Ag(001) on InTaO4(−111) (wolframite structure) by ML-r2SCAN+rVV10 with HSE06 band edges => n-type Schottky barrier 2.05 eV
Ag(111)/MgSiN2(010) stack by ML-r2SCAN+rVV10 with HSE06 band edges => n-type Schottky barrier 2.99 eV
Ru(0001)/SrSnO3(001) stack by ML-r2SCAN+rVV10 with HSE06 band edges => n-type Schottky barrier 0.33 eV
Ni(111)/Zr-terminated CaZrO3(010) stack by ML-r2SCAN+rVV10 with HSE06 band edges => n-type Schottky barrier 2.45 eV
TiAl(101)/Pb-terminated PbTiO3(100) stack by ML-r2SCAN+rVV10 with HSE06 band edges => n-type Schottky barrier 0.59 eV
Mo(110)/polar orthorhombic hafnia-type ZrO2(100) stack by ML-r2SCAN+rVV10 with HSE06 band edges => n-type Schottky barrier 1.37 eV
Ta(110)/La2SiO5(−101) stack by ML-r2SCAN+rVV10 with HSE06 band edges => n-type Schottky barrier 2.02 eV
Sn(100) on Y2SiO5(−111) (X2 oxyorthosilicate structure) by ML-r2SCAN+rVV10 with HSE06 band edges => n-type Schottky barrier 2.92 eV